Surrogate-model predictions

estimated r²SCAN+rVV10 predicts that orthorhombic Ir₃Si₄ (100) on top of orthorhombic PtGe (101) has a W_sep of 2.83 J/m^2.
estimated r²SCAN+rVV10 predicts that orthorhombic BaPd (010) on top of hexagonal Ta₂AlC (0001) has a W_sep of 1.5 J/m^2.
estimated r²SCAN+rVV10 predicts that antifluorite Ir₂P (110) on top of rhombohedral LaAlO₃ (112̄0) (remark: this method failed a lab check: work of separation) has a W_sep of 1.58 J/m^2.
estimated r²SCAN+rVV10 predicts that tetragonal W₂B (001) on top of tetragonal Mn₂Au (001) has a W_sep of 4.4 J/m^2.
estimated r²SCAN+rVV10 predicts that tetragonal Hf₅Te₄ (110) on top of tetragonal MnIr (110) has a W_sep of 2.45 J/m^2.
estimated r²SCAN+rVV10 predicts that rutile RuO₂ (110) on top of tetragonal SrGa₄ (112) has a W_sep of 2.45 J/m^2.
estimated r²SCAN+rVV10 predicts that delafossite PtCoO₂ (0001) on top of tetragonal BaCu₂O₂ (101) (remark: this method failed a lab check: work of separation) has a W_sep of 1.83 J/m^2.
estimated r²SCAN+rVV10 predicts that pyrochlore Gd₂Ti₂O₇ (100) on top of orthorhombic Ba₂ZnBi₂ (010) has a W_sep of 1.03 J/m^2.